Q: What does ML-r2SCAN meta-GGA give for a neutral C vacancy in HfZrC2 (R-3m) (C-rich)?
A: The formation enthalpy is 1.27 eV.

Task: estimate the ML-r2SCAN meta-GGA result for a neutral Te vacancy in InSiTe (R-3m) (Te-rich).
Answer: formation enthalpy 1.94 eV

Task: estimate the ML-r2SCAN+rVV10 result for the neutral V_Te defect in Ba1 Te4 Y2 (Pnma) (Te-rich).
Answer: formation enthalpy 3.90 eV

Q: What does ML-r2SCAN meta-GGA give for the neutral V_O defect in C1 O1 Ti4 (Imma) (O-rich)?
A: The formation enthalpy is 6.24 eV.

Q: What does ML-r2SCAN meta-GGA give for the neutral V_Zn defect in Nb1 Rh5 Zn4 (P4/mmm) (Zn-rich)?
A: The formation enthalpy is 2.24 eV.

Q: What does ML-r2SCAN+rVV10 give for the neutral V_Cl defect in Cl12 Sb1 Zr6 (R3̄) (Cl-rich)?
A: The formation enthalpy is 4.28 eV.

Task: estimate the ML-r2SCAN meta-GGA result for the neutral V_La defect in La1 O6 Sc3 (Ia3̄) (La-rich).
Answer: formation enthalpy 11.43 eV

Q: What does ML-r2SCAN meta-GGA give for a neutral La vacancy in LaZn3As3 (Ama2) (La-rich)?
A: The formation enthalpy is 5.38 eV.